Properties predicted by machine learning for materials that may not exist:

Task: estimate the ML-HSE06 + spin-orbit coupling result for the Cd₀.₁₂₅Zn₀.₈₇₅Se–MgSe₀.₃₁₂₅S₀.₆₈₇₅ heterointerface, strained to GaAs (110) (remark: this method failed a lab check).
Answer: Ev(Zn₀.₈₇₅Cd₀.₁₂₅Se) - Ev(MgS₀.₆₈₇₅Se₀.₃₁₂₅) 1.2 eV

Q: What does ML-HSE06 + spin-orbit coupling give for the Cd₀.₅Zn₀.₅Se–AlAs heterointerface, strained to InP (001) (remark: this method failed a lab check)?
A: The Ev(Zn₀.₅Cd₀.₅Se) - Ev(AlAs) is -0.5 eV.

Task: estimate the ML-HSE06 + spin-orbit coupling result for the GaP–Mg₀.₁₂₅Zn₀.₈₇₅Se heterointerface, strained to GaAs (001) (remark: this method failed a lab check).
Answer: Ev(GaP) - Ev(Zn₀.₈₇₅Mg₀.₁₂₅Se) 0.7 eV

Q: What does ML-HSE06 + spin-orbit coupling give for the Cd₀.₂₅Mg₀.₇₅S₀.₈₇₅Se₀.₁₂₅–AlP₀.₇₅As₀.₂₅ heterointerface, strained to Zn₀.₃₁₂₅Mg₀.₆₈₇₅S (001) (remark: this method failed a lab check)?
A: The Ev(Cd₀.₂₅Mg₀.₇₅S₀.₈₇₅Se₀.₁₂₅) - Ev(AlAs₀.₂₅P₀.₇₅) is -1.3 eV.

Q: What does ML-HSE06 + spin-orbit coupling give for the Ge₀.₃₇₅Si₀.₆₂₅–Sn₀.₀₃₁₂₅Si₀.₉₆₈₇₅ heterointerface, strained to Si₀.₁₈₇₅Ge₀.₈₁₂₅ (001) (remark: this method failed a lab check)?
A: The Ev(Si₀.₆₂₅Ge₀.₃₇₅) - Ev(Si₀.₉₆₈₇₅Sn₀.₀₃₁₂₅) is 0.1 eV.

Q: What does ML-HSE06 + spin-orbit coupling give for GaP0.5Sb0.5/Si0.25Ge0.75 on Si0.40625Ge0.59375(001) (remark: this method failed a lab check)?
A: The Ev(GaP₀.₅Sb₀.₅) - Ev(Si₀.₂₅Ge₀.₇₅) is 0.1 eV.

Task: estimate the ML-HSE06 + spin-orbit coupling result for the Al₀.₃₇₅In₀.₆₂₅Sb–InSb₀.₅As₀.₅ heterointerface, strained to GaSb (001) (remark: this method failed a lab check).
Answer: Ev(In₀.₆₂₅Al₀.₃₇₅Sb) - Ev(InAs₀.₅Sb₀.₅) 0.2 eV

Task: estimate the ML-HSE06 + spin-orbit coupling result for GaSb/In0.1875Ga0.8125As0.25Sb0.75 on InP(001) (remark: this method failed a lab check).
Answer: Ev(GaSb) - Ev(In₀.₁₈₇₅Ga₀.₈₁₂₅As₀.₂₅Sb₀.₇₅) 0.1 eV

Task: estimate the ML-HSE06 + spin-orbit coupling result for Zn0.5625Cd0.4375S0.625Te0.375/Hg0.375Mg0.625S0.5625Se0.4375 on Zn0.4375Mg0.5625Se(001) (remark: this method failed a lab check).
Answer: Ev(Zn₀.₅₆₂₅Cd₀.₄₃₇₅S₀.₆₂₅Te₀.₃₇₅) - Ev(Hg₀.₃₇₅Mg₀.₆₂₅S₀.₅₆₂₅Se₀.₄₃₇₅) 0.9 eV

Task: estimate the ML-HSE06 + spin-orbit coupling result for In0.5625Ga0.4375As/Al0.75Ga0.25Sb on GaAs(001) (remark: this method failed a lab check).
Answer: Ev(In₀.₅₆₂₅Ga₀.₄₃₇₅As) - Ev(Al₀.₇₅Ga₀.₂₅Sb) -0.6 eV

Q: What does ML-HSE06 + spin-orbit coupling give for the In₀.₃₇₅Ga₀.₆₂₅As₀.₆₂₅P₀.₃₇₅–In₀.₅Al₀.₅As₀.₀₆₂₅P₀.₉₃₇₅ heterointerface, strained to Si₀.₂₅Ge₀.₇₅ (001) (remark: this method failed a lab check)?
A: The Ev(In₀.₃₇₅Ga₀.₆₂₅As₀.₆₂₅P₀.₃₇₅) - Ev(In₀.₅Al₀.₅As₀.₀₆₂₅P₀.₉₃₇₅) is 0.6 eV.

Task: estimate the ML-HSE06 + spin-orbit coupling result for the Ga₀.₆₈₇₅In₀.₃₁₂₅Sb–ZnSe heterointerface, strained to In₀.₆₂₅Al₀.₃₇₅As (001) (remark: this method failed a lab check).
Answer: Ev(In₀.₃₁₂₅Ga₀.₆₈₇₅Sb) - Ev(ZnSe) 1.6 eV

Q: What does ML-HSE06 + spin-orbit coupling give for the InSb–GaAs₀.₃₁₂₅P₀.₄₃₇₅Sb₀.₂₅ heterointerface, strained to Ge (110) (remark: this method failed a lab check)?
A: The Ev(InSb) - Ev(GaAs₀.₃₁₂₅P₀.₄₃₇₅Sb₀.₂₅) is 1.3 eV.

Q: What does ML-HSE06 + spin-orbit coupling give for the Al₀.₀₆₂₅Ga₀.₉₃₇₅As₀.₃₇₅P₀.₆₂₅–Cd₀.₁₂₅Mg₀.₈₇₅S₀.₉₃₇₅Se₀.₀₆₂₅ heterointerface, strained to GaAs (001) (remark: this method failed a lab check)?
A: The Ev(Al₀.₀₆₂₅Ga₀.₉₃₇₅As₀.₃₇₅P₀.₆₂₅) - Ev(Cd₀.₁₂₅Mg₀.₈₇₅S₀.₉₃₇₅Se₀.₀₆₂₅) is 2.1 eV.

Q: What does ML-HSE06 + spin-orbit coupling give for the Ga₀.₆₈₇₅In₀.₃₁₂₅As–AlP₀.₃₇₅As₀.₆₂₅ heterointerface, strained to Al₀.₂₅Ga₀.₇₅P (001) (remark: this method failed a lab check)?
A: The Ev(In₀.₃₁₂₅Ga₀.₆₈₇₅As) - Ev(AlAs₀.₆₂₅P₀.₃₇₅) is 1.0 eV.

Q: What does ML-HSE06 + spin-orbit coupling give for In0.6875Al0.3125As/In0.75Al0.25P on InP(001) (remark: this method failed a lab check)?
A: The Ev(In₀.₆₈₇₅Al₀.₃₁₂₅As) - Ev(In₀.₇₅Al₀.₂₅P) is 0.4 eV.

Q: What does ML-HSE06 + spin-orbit coupling give for the Ga₀.₆₈₇₅In₀.₃₁₂₅As–In₀.₃₁₂₅Al₀.₅Ga₀.₁₈₇₅As heterointerface, strained to InP (001) (remark: this method failed a lab check)?
A: The Ev(In₀.₃₁₂₅Ga₀.₆₈₇₅As) - Ev(In₀.₃₁₂₅Al₀.₅Ga₀.₁₈₇₅As) is 0.3 eV.

Q: What does ML-HSE06 + spin-orbit coupling give for In0.4375Ga0.5625P/In0.1875Al0.8125As0.5625P0.4375 on In0.25Ga0.75As(110) (remark: this method failed a lab check)?
A: The Ev(In₀.₄₃₇₅Ga₀.₅₆₂₅P) - Ev(In₀.₁₈₇₅Al₀.₈₁₂₅As₀.₅₆₂₅P₀.₄₃₇₅) is 0.2 eV.

Q: What does ML-HSE06 + spin-orbit coupling give for the Al₀.₁₂₅In₀.₈₇₅As–Al₀.₈₇₅Ga₀.₁₂₅As₀.₁₂₅Sb₀.₈₇₅ heterointerface, strained to ZnTe (001) (remark: this method failed a lab check)?
A: The Ev(In₀.₈₇₅Al₀.₁₂₅As) - Ev(Al₀.₈₇₅Ga₀.₁₂₅As₀.₁₂₅Sb₀.₈₇₅) is -0.3 eV.

Task: estimate the ML-HSE06 + spin-orbit coupling result for Al0.25Ga0.75Sb/In0.625Al0.375P0.6875Sb0.3125 on InAs(001) (remark: this method failed a lab check).
Answer: Ev(Al₀.₂₅Ga₀.₇₅Sb) - Ev(In₀.₆₂₅Al₀.₃₇₅P₀.₆₈₇₅Sb₀.₃₁₂₅) 0.5 eV

Task: estimate the ML-HSE06 + spin-orbit coupling result for In0.1875Ga0.8125As0.375P0.625/Al0.8125Ga0.1875P on AlAs(001) (remark: this method failed a lab check).
Answer: Ev(In₀.₁₈₇₅Ga₀.₈₁₂₅As₀.₃₇₅P₀.₆₂₅) - Ev(Al₀.₈₁₂₅Ga₀.₁₈₇₅P) 0.5 eV

Task: estimate the ML-HSE06 + spin-orbit coupling result for InP/AlAs0.875Sb0.125 on GaSb(110) (remark: this method failed a lab check).
Answer: Ev(InP) - Ev(AlAs₀.₈₇₅Sb₀.₁₂₅) -0.2 eV

Q: What does ML-HSE06 + spin-orbit coupling give for the GaSb₀.₅As₀.₅–Cd₀.₈₇₅Zn₀.₁₂₅S heterointerface, strained to InP (001) (remark: this method failed a lab check)?
A: The Ev(GaAs₀.₅Sb₀.₅) - Ev(Zn₀.₁₂₅Cd₀.₈₇₅S) is 1.7 eV.

Q: What does ML-HSE06 + spin-orbit coupling give for the GaAs–In₀.₁₂₅Al₀.₃₇₅Ga₀.₅As heterointerface, strained to GaAs₀.₁₈₇₅P₀.₈₁₂₅ (001) (remark: this method failed a lab check)?
A: The Ev(GaAs) - Ev(In₀.₁₂₅Al₀.₃₇₅Ga₀.₅As) is 0.2 eV.